crystal & symmetry & functional & K0 [GPa] \\
\hline
orthorhombic Ga2Pt2CaSr & Pmma & ML-r2SCAN meta-GGA & 66 \\
Nd6Sc6In3Ga9Si2Ni12 & Pmmn & ML-r2SCAN meta-GGA & 102 \\